ML estimates for real and hypothetical materials (not first-principles results):

Q: What does ML-r2SCAN+U give for NaCaMg4Cr4Ge5O20(AsO4) (I-4c2)?
A: The ΔEf is -2.33 eV atom⁻¹.

Task: estimate the ML-r2SCAN result for UInAg4Ir3 (R3).
Answer: ΔEf -0.12 eV atom⁻¹